Machine-learning estimates, not calculations

estimated r2SCAN+rVV10 predicts that Al-ended AlB2(0001) covered by Cu3Au(111) (remark: this method has passed no lab check, and failed one on pairs that react) has a work of separation of 3.09 J/m².
estimated r2SCAN+rVV10 predicts that I4/mmm MoSi2(101) deposited on P6_3/mmc PtSn(10-10) has a work of separation of 2.32 J/m².
estimated r2SCAN+rVV10 predicts that P6_3/mmc Tl(10-11) deposited on P-3m1 PtS2(0001) (remark: this method failed a lab check: work of separation) has a work of separation of 0.64 J/m².
estimated r2SCAN+rVV10 predicts that R-3m PtCoO2(11-20) deposited on R-3m MgCN2(01-12) (remark: this method failed a lab check: work of separation) has a work of separation of 1.22 J/m².
estimated r2SCAN+rVV10 gives Fm-3m CoSi2(110) deposited on Pn-3m SiC2N4(110) (remark: this method failed a lab check: work of separation) a work of separation of 0.75 J/m².
estimated r2SCAN+rVV10 predicts that Pm-3n V3Si(100) deposited on I4/mmm HfH2(101) has a work of separation of 3.14 J/m².
estimated r2SCAN+rVV10 gives Fm-3m RbH(100) on P4/nmm PrOI(001) a work of separation of 0.15 J/m².
estimated r2SCAN+rVV10 predicts that Pm-3n Nb3Ge(111) on P21/m MoTe2(001) has a work of separation of 1.92 J/m².
estimated r2SCAN+rVV10 gives I-42m V3S(100) deposited on P4/nmm NdOCl(001) (remark: this method failed a lab check: work of separation) a work of separation of 0.88 J/m².
estimated r2SCAN+rVV10 gives Fm-3m CoSi2(111) on P-3m1 AgScSe2(0001) (remark: this method failed a lab check: work of separation) a work of separation of 1.39 J/m².
estimated r2SCAN+rVV10 predicts that Pm-3m TmAu(111) deposited on P6/mmm SrAg5(0001) has a work of separation of 2.14 J/m².
estimated r2SCAN+rVV10 gives P6_3/mmc TiSe(10-10) deposited on I4/mcm Zr2Si(001) a work of separation of 2.67 J/m².
estimated r2SCAN+rVV10 gives Fm-3m CoSi2(111) deposited on R-3c Zr3O(0001) a work of separation of 4.12 J/m².
estimated r2SCAN+rVV10 predicts that Pa-3 PdSb2(100) deposited on F-43m Li2AgSb(100) (remark: this method failed a lab check: work of separation) has a work of separation of 1.03 J/m².
estimated r2SCAN+rVV10 predicts that Fm-3m Pd(110) on P4/nmm BiOBr(001) (remark: this method failed a lab check: work of separation) has a work of separation of 0.78 J/m².
estimated r2SCAN+rVV10 gives I4/mmm NbGa3(101) deposited on P2_1/c ZrO2(11-1) (remark: this method failed a lab check: work of separation) a work of separation of 1 J/m².
estimated r2SCAN+rVV10 predicts that Fm-3m Cu(110) deposited on I4/mmm Ba2HfS4(110) (remark: this method failed a lab check: work of separation) has a work of separation of 1.27 J/m².
estimated r2SCAN+rVV10 predicts that P4/mmm BaNb4O6(100) on Fm-3m ThN(100) has a work of separation of 2.28 J/m².
estimated r2SCAN+rVV10 gives Pm-3m MgPd(110) on Im-3m W(111) a work of separation of 3.15 J/m².
estimated r2SCAN+rVV10 gives Pm-3m FeNi3(110) on Pm-3m YbIn(110) a work of separation of 2.63 J/m².
estimated r2SCAN+rVV10 predicts that P4_12_12 SiO2(101) deposited on Pbcm PbO(100) has a work of separation of 0.88 J/m².
estimated r2SCAN+rVV10 predicts that Fm-3m Li3Sb(111) on R-3 CaSnO3(0001) has a work of separation of 1.14 J/m².
estimated r2SCAN+rVV10 predicts that R-3m Ti5Al2C3(0001) on I-42d CdSiAs2(110) (remark: this method failed a lab check: work of separation) has a work of separation of 3.01 J/m².
estimated r2SCAN+rVV10 predicts that F-43m AlP(110) deposited on Fm-3m LiBr(110) has a work of separation of 0.85 J/m².